We used a machine-learned model to estimate what the named method would give for every value below; these are not calculations or measurements. Some random noise has been added.

The value we adopt for the ML-estimated r2SCAN segregation energy (energy change on moving the dopant from inside the semiconductor to its most stable interface site) of the silver interstitial at the Si(110) face beneath a layer of Ga (remark: an idealized interface) is about -2.5 eV.
The ML-estimated r2SCAN result for the segregation energy (minimum dopant energy over interface sites minus its energy within the semiconductor) of a substitutional germanium atom at the boundary between Si(110) and a film of Mg (remark: an idealized interface) is -0.07 eV.
Going by ML-estimated r2SCAN, the interfacial dopant segregation energy for a substitutional zinc atom at the interface of Si(001) with an overlayer of TaGe<sub>2</sub> (remark: an idealized interface) should be -2.1 eV.
Note that the ML-estimated r2SCAN minimum segregation energy (interface minus semiconductor interior, at the most favourable site) for the V<sub>3</sub>Si/Si(110) interface with an extra tungsten atom between lattice sites (remark: an idealized interface) is -2.1 eV.
The table lists the ML-estimated r2SCAN interface segregation energy (referenced to the dopant inside the semiconductor, negative if the best interface site attracts it) for a single tungsten interstitial at the La (fcc)/Si(111) interface (remark: an idealized interface) as -1.9 eV.
Q: What is the ML-estimated r2SCAN bulk-to-interface transfer energy (dopant energy at the best interface site minus that in the semiconductor) for an extra chlorine atom between lattice sites placed at the Ru (hcp)-on-Si(111) interface (remark: an idealized interface)? A: -3.8 eV.
For a system consisting of the Pt<sub>2</sub>Si/SiGe(110) interface with the gallium-on-Si substitution (remark: an idealized interface), the ML-estimated r2SCAN bulk-to-interface transfer energy (dopant energy at the best interface site minus that in the semiconductor) is -0.17 eV.
Question: For one gold atom in an interstitial position placed at the TiCr<sub>2</sub>-on-Si(111) interface (remark: an idealized interface), what is the segregation energy (dopant energy at the best interface site minus that inside the semiconductor) in ML-estimated r2SCAN? Answer: about -2.5 eV.
In the ML-estimated r2SCAN description of the a-Ca<sub>0.8</sub>Ge<sub>0.2</sub>O<sub>1.2</sub>/SiGe(001) heterointerface hosting magnesium substituting for Si (remark: an idealized interface; a learned potential made the glass), the segregation energy (energy change on moving the dopant from inside the semiconductor to its most stable interface site) is about -0.63 eV.
With ML-estimated r2SCAN, the segregation energy per dopant atom for an interstitial iron atom at the Si(110) face beneath a layer of Pt (remark: an idealized interface) is -1.6 eV.
The interface segregation energy (lowest-energy interface site minus semiconductor bulk site) for a single nitrogen interstitial at the a-Mg<sub>0.8</sub>Al<sub>0.2</sub>O<sub>1.1</sub>/Si(001) interface (remark: an idealized interface; a learned potential made the glass), according to ML-estimated r2SCAN, is -1.4 eV.
According to ML-estimated r2SCAN, the segregation energy (dopant energy at the best interface site minus that inside the semiconductor) for one hydrogen atom in an interstitial position at the boundary between Ge(001) and a film of Mo<sub>3</sub>Si (remark: an idealized interface) equals -1.2 eV.
Based on ML-estimated r2SCAN, the dopant segregation energy (positive if the dopant prefers the semiconductor interior to every interface site) for boron at an interstitial site placed at the TiAl<sub>2</sub> (relaxed from COD 1528043)-on-Si(110) interface (remark: an idealized interface) is estimated at -3.8 eV.
